Estimated by a model fitted to DFT

We ran estimated HSE06 on interstitial Ni next to interstitial vanadium (V, which isn't a vacancy) in diamond cubic Si [Fd-3m] and found that its Eb ((Niᵢ-vanadiumᵢ)²⁺ formed from Niᵢ⁰ + vanadiumᵢ²⁺, energy cost of separating the pair) is 0.19 eV. When the (Niᵢ + Y_Hf) complex in m-hafnium(IV) oxide is calculated with ML-HSE06, the Eb ((Y_Hf-Niᵢ)²⁻ formed from Y_Hf⁻ + Niᵢ⁻, energy cost of separating the pair) is 0.06 eV. We ran ML-HSE06 on the (Oᵢ + Niᵢ) complex in wurtzite aluminium nitride and found that its Eb (EF at the VBM, energy cost of separating the pair) is 0.24 eV. We ran ML-estimated HSE06 on the (Cd_Ga + C_O) complex in monoclinic gallium sesquioxide and found that its Eb ((C_O-Cd_Ga)⁰ formed from C_O⁺ + Cd_Ga⁻, energy cost of separating the pair) is 0.79 eV. When the (Na_Ga + Li_Zn) complex in indium gallium zinc oxide [P2/m, monoclinic] (ordered alloy) is calculated with ML-HSE06, the Eb (EF at the CBM, energy cost of separating the pair) is -0.79 eV. When the (Feᵢ + Clᵢ) complex in 3C-carborundum [F4̄3m, cubic] is calculated with estimated HSE06, the Eb ((Clᵢ-Feᵢ)⁺ formed from Clᵢ⁺ + Feᵢ⁰, energy cost of separating the pair) is 0.87 eV. We ran surrogate HSE06 on C on N's site next to S on N's site in β-Si3N4 [P63/m] and found that its Eb ((C_N-S_N)²⁻ formed from C_N⁻ + S_N⁻, energy cost of separating the pair) is -0.23 eV. We ran estimated HSE06 on the (Clᵢ + Nb_Zr) complex in m-zirconium(IV) oxide and found that its Eb ((Nb_Zr-Clᵢ)²⁺ formed from Nb_Zr⁺ + Clᵢ⁺, energy cost of separating the pair) is -0.08 eV. We ran ML-predicted HSE06 on Zn on In's site next to interstitial Cu in bixbyite In2O3 [Ia-3] and found that its Eb (EF at the CBM, energy cost of separating the pair) is 0.98 eV.